{"compound": "CuSrKBr4", "space_group": "P21/m", "method": "ML-r2SCAN+rVV10", "electron effective mass m* [m_e]": 0.4}